# Predictions of a model fitted to DFT for possibly hypothetical materials (not simulated directly)

At the ML-r2SCAN meta-GGA level, CaPt$_2$GaSn (space group No. 129) shows a heat of formation of -0.85 eV atom⁻¹.
At the ML-r2SCAN meta-GGA level, Sr$_2$HfScF$_{11}$ (space group No. 19) shows a bulk elastic modulus of 61 GPa.
At the ML-r²SCAN+rVV10 level, melt-quenched amorphous silicon boron oxynitride (Si$_{0.64}$B$_{0.36}$O$_{0.39}$N$_{0.954}$) (remark: a learned potential made the glass) shows a dens. of 2.62 g/cc.
At the ML-r²SCAN+rVV10 with HSE06 band edges level, Au(111) on La-ended La2SiO5(010) (X1 oxyorthosilicate structure) shows an n-type SBH of 3.36 eV.